Machine-learning estimates, not calculations

ML-predicted r²SCAN+rVV10 run on P21/c Ag2SiS3(001) on F-43m GaN(100) finished: work of separation = 2.03 J m-2
ML-predicted r²SCAN+rVV10 run on P63/mmc Tc(0001) on R-3m NaN3(11-20) (remark: this method failed a lab check: work of separation) finished: work of separation = 0.66 J m-2
ML-predicted r²SCAN+rVV10 run on Cu3Au(111) bonded to BN(0001) (layered boron nitride type) (remark: this method failed its lab check) finished: work of separation = 0.47 J m-2
ML-predicted r²SCAN+rVV10 run on Li2S(110) [Fm-3m] with a BaO(100) [Fm-3m] overlayer finished: work of separation = 0.71 J m-2
ML-predicted r²SCAN+rVV10 run on LaPt2(110) [Fd-3m] with a SrPd2(110) [Fd-3m] overlayer finished: work of separation = 3.23 J m-2
ML-predicted r²SCAN+rVV10 run on Mo(110) [Im-3m] with a MoP(10-11) [P-6m2] overlayer finished: work of separation = 4.67 J m-2
ML-predicted r²SCAN+rVV10 run on Pm-3m Ca3PN(110) on P43212 Y2Ge2O7(001) finished: work of separation = 1.36 J m-2
ML-predicted r²SCAN+rVV10 run on ZrRh3(110) [Pm-3m] with a TaTe4(110) [P4/mcc] overlayer finished: work of separation = 2.14 J m-2
ML-predicted r²SCAN+rVV10 run on SrPd2(111) [Fd-3m] with a MoN(11-20) [P63mc] overlayer finished: work of separation = 2.54 J m-2
ML-predicted r²SCAN+rVV10 run on Fd-3m MgRh2O4(111) on P63/mmc Al5C3N(0001) finished: work of separation = 2.16 J m-2
ML-predicted r²SCAN+rVV10 run on Ibam Ti6Ge5(010) on P63/mmc Dy(10-10) finished: work of separation = 2.64 J m-2
ML-predicted r²SCAN+rVV10 run on GdScO3(001) [Pnma] with a GaN(110) [F-43m] overlayer finished: work of separation = 2.4 J m-2
ML-predicted r²SCAN+rVV10 run on RbLuS2(10-14) [R-3m] with a Tb(10-10) [P63/mmc] overlayer (remark: this method failed a lab check: work of separation) finished: work of separation = 1.09 J m-2
ML-predicted r²SCAN+rVV10 run on P4/mbm YB4(001) on I4/mmm CaO2(001) (remark: this method failed a lab check: work of separation) finished: work of separation = 6.1 J m-2
ML-predicted r²SCAN+rVV10 run on SnSe(010) [Cmcm] with a LiI(111) [Fm-3m] overlayer finished: work of separation = 0.34 J m-2
ML-predicted r²SCAN+rVV10 run on I41/amd Sn(110) on P6/mmm SrAg5(10-10) finished: work of separation = 1.61 J m-2
ML-predicted r²SCAN+rVV10 run on ThP(100) [Fm-3m] with a TaMoN(001) [P4/nmm] overlayer finished: work of separation = 1.34 J m-2
ML-predicted r²SCAN+rVV10 run on GeO2(10-10) [P3121] with a MgWO4(010) [P2/c] overlayer finished: work of separation = 1.49 J m-2
ML-predicted r²SCAN+rVV10 run on Be(0001) bonded to BN(110) (zinc blende type) (remark: this method failed its lab check) finished: work of separation = 1.51 J m-2
ML-predicted r²SCAN+rVV10 run on P63/mmc Zr(10-10) on C2/c BiO2(100) (remark: this method failed a lab check: work of separation) finished: work of separation = 7.33 J m-2
ML-predicted r²SCAN+rVV10 run on Hf3Te2(001) [I4/mmm] with a Nb3Si(100) [P42/n] overlayer finished: work of separation = 1.43 J m-2
ML-predicted r²SCAN+rVV10 run on Im-3m W(110) on R-3c InBO3(10-11) (remark: this method failed a lab check: work of separation) finished: work of separation = 1.61 J m-2
ML-predicted r²SCAN+rVV10 run on NbN(10-10) [P-6m2] with a SrAg5(0001) [P6/mmm] overlayer finished: work of separation = 1.91 J m-2
ML-predicted r²SCAN+rVV10 run on K2S(111) [Fm-3m] with a C(111) [Fd-3m] overlayer finished: work of separation = 0.68 J m-2
ML-predicted r²SCAN+rVV10 run on TiAl3(001) [I4/mmm] with a NbAs2(20-1) [C2/m] overlayer finished: work of separation = 2.96 J m-2
ML-predicted r²SCAN+rVV10 run on Fddd TiGe2(010) on Pm-3m HfIr3(111) finished: work of separation = 3.89 J m-2
ML-predicted r²SCAN+rVV10 run on CdP2(100) [Pna21] with a TiSi(110) [Pnma] overlayer (remark: this method failed a lab check: work of separation) finished: work of separation = 1.12 J m-2
ML-predicted r²SCAN+rVV10 run on CaTe(100) [Fm-3m] with a HfW2(111) [Fd-3m] overlayer (remark: this method failed a lab check: work of separation) finished: work of separation = 1.56 J m-2
ML-predicted r²SCAN+rVV10 run on PdSi(011) [Pnma] with a Ni3Se2(10-11) [R32] overlayer finished: work of separation = 1.45 J m-2
ML-predicted r²SCAN+rVV10 run on Pm-3m FeCo(110) on P4/n SrBr2(001) (remark: this method failed a lab check: work of separation) finished: work of separation = 0.7 J m-2
ML-predicted r²SCAN+rVV10 run on Si3N4(0001) [P63/m] with a Fe(110) [Im-3m] overlayer (remark: this method failed a lab check: work of separation) finished: work of separation = 3.21 J m-2
ML-predicted r²SCAN+rVV10 run on Cc Cu2SnS3(010) on R-3m NaLuS2(10-14) finished: work of separation = 0.78 J m-2